{"compound": "Re/F-terminated diamond (110) Schottky junction", "method": "ML-DFT-r2SCAN", "interface energy [J/m²]": -1.58}
{"compound": "SrVO3 on diamond(110)", "method": "ML-DFT-r2SCAN", "interface energy [J/m²]": 3.32}
{"compound": "TiPt8/CdSe (10-10) Schottky junction", "method": "ML-DFT-r2SCAN", "interface energy [J/m²]": 0.88}
{"compound": "Ag3Sn/GaP (001) Schottky junction", "method": "ML-DFT-r2SCAN", "interface energy [J/m²]": 0.79}
{"compound": "La2Ni3 on GaAs(001)", "method": "ML-DFT-r2SCAN", "interface energy [J/m²]": -1.91}
{"compound": "YTe/Si (001) Schottky junction, with interfacial Ti", "method": "ML-DFT-r2SCAN", "interface energy [J/m²]": 0.32}
{"compound": "TiPdGe/3C-SiC (110) Schottky junction", "method": "ML-DFT-r2SCAN", "interface energy [J/m²]": 1.91}
{"compound": "TiRe/diamond (001) Schottky junction", "method": "ML-DFT-r2SCAN", "interface energy [J/m²]": 3.32}
{"compound": "Er5Si3 on Si(110)", "method": "ML-DFT-r2SCAN", "interface energy [J/m²]": 0.62}
{"compound": "Cr3Ga/CdS (000-1) Schottky junction", "method": "ML-DFT-r2SCAN", "interface energy [J/m²]": 1.14}
{"compound": "V3Pt/diamond (111) Schottky junction", "method": "ML-DFT-r2SCAN", "interface energy [J/m²]": 3.30}
{"compound": "Mg2La on AlN(10-10)", "method": "ML-DFT-r2SCAN", "interface energy [J/m²]": 1.35}
{"compound": "LaC2 on AlGaAs2(001)", "method": "ML-DFT-r2SCAN", "interface energy [J/m²]": -0.40}
{"compound": "HfPd3/4H-SiC (000-1) Schottky junction", "method": "ML-DFT-r2SCAN", "interface energy [J/m²]": 1.64}
{"compound": "WC on CdZnTe2(110)", "method": "ML-DFT-r2SCAN", "interface energy [J/m²]": 2.62}
{"compound": "Mo2B/6H-SiC (0001) Schottky junction", "method": "ML-DFT-r2SCAN", "interface energy [J/m²]": 2.51}
{"compound": "Ni3Sn4/Si (111) Schottky junction", "method": "ML-DFT-r2SCAN", "interface energy [J/m²]": 0.56}
{"compound": "PdGe/ZnSe (001) Schottky junction", "method": "ML-DFT-r2SCAN", "interface energy [J/m²]": 1.05}
{"compound": "TiSe/SiGe (110) Schottky junction", "method": "ML-DFT-r2SCAN", "interface energy [J/m²]": 1.07}
{"compound": "ZrN/Si (111) Schottky junction, with interfacial Ti", "method": "ML-DFT-r2SCAN", "interface energy [J/m²]": 0.93}
{"compound": "SrVO3/ZnS (110) Schottky junction", "method": "ML-DFT-r2SCAN", "interface energy [J/m²]": 0.06}
{"compound": "Re/InGaAs2 (001) Schottky junction", "method": "ML-DFT-r2SCAN", "interface energy [J/m²]": 1.45}
{"compound": "Hf3Rh5 on Si(001), with segregated Zn", "method": "ML-DFT-r2SCAN", "interface energy [J/m²]": 0.40}
{"compound": "OsB2/BeTe (110) Schottky junction", "method": "ML-DFT-r2SCAN", "interface energy [J/m²]": 1.89}
{"compound": "Ta2AlC/CdSe (0001) Schottky junction", "method": "ML-DFT-r2SCAN", "interface energy [J/m²]": -0.03}
{"compound": "TaNi2Ga/ZnSe (001) Schottky junction", "method": "ML-DFT-r2SCAN", "interface energy [J/m²]": 0.90}
{"compound": "ZrRu/H-terminated diamond (111) Schottky junction", "method": "ML-DFT-r2SCAN", "interface energy [J/m²]": 1.20}
{"compound": "YAu/F-terminated diamond (110) Schottky junction", "method": "ML-DFT-r2SCAN", "interface energy [J/m²]": -4.85}
{"compound": "MoSi2/F-terminated diamond (001) Schottky junction", "method": "ML-DFT-r2SCAN", "interface energy [J/m²]": -1.90}
{"compound": "Ru2Si/BAs (110) Schottky junction", "method": "ML-DFT-r2SCAN", "interface energy [J/m²]": 1.27}
{"compound": "ZrZn2 on SiGe(001)", "method": "ML-DFT-r2SCAN", "interface energy [J/m²]": 0.22}
{"compound": "HfC/AlP (001) Schottky junction", "method": "ML-DFT-r2SCAN", "interface energy [J/m²]": 1.06}